Estimates, from a fitted model

# ML-estimated elastic constant C44 [GPa]; ML-estimated formation enthalpy [eV/atom]
V$_{2.85}$Ni$_{0.15}$Si = 101 -0.47
CdSb$_{2}$ = 24.2 -0.03
IrCoCr = 197 -0.07
CsBiBr4 = 5.8 -1.22
Si0.04Ge0.96O2 = 48.7 -1.99
Zr$_{0.47}$Ti$_{0.53}$N = 158 -1.85
MoC (P-6m2) = 273 -0.21
Pd$_{0.97}$Rh$_{0.03}$In$_{2}$ = 31.5 -0.48